Approximate values: calculated results with some random noise added.

The short answer is that the approximate HSE06 hybrid DFT E_bind (> 0 is attractive) for neutral defects for a pair made of substitutional Ge on the Si site and a Na interstitial in quartz (SiO2) (P3221, No. 154) is about 1.8 eV.
The grain boundary segregation energy per defect that approximate r²SCAN (Ansatz, mesh ang: 48) assigns to the Co Σ5(100) twist GB with interstitial F at site 3 and with N and B substituted at the loose and tight sites respectively is about -1.1 eV.
Result for Ti3Ga on Ge(110) (remark: this method failed its lab check), approximate r²SCAN with HSE06 band edges level, p-type Schottky barrier: about 0.05 eV.
Q: What is the approximate HSE06 (VASP, unrelaxed) segregation energy relative to the bulk for substitutional Se on the Si site (site 1, 3 Ge and 1 Si neighbors) in the film of an amorphous Ti0.50(Si,Ge)0.50 contact on Si0.5Ge0.5 (wide sample 1)? A: -1.77 eV.
Method: approximate r2SCAN meta-GGA; property: activation energy for diffusion; structure: Mo migration by the vacancy mechanism in Cu (Fm-3m, fcc, on Cu's site, paired with a vacancy of Cu); value: 1.28 eV.
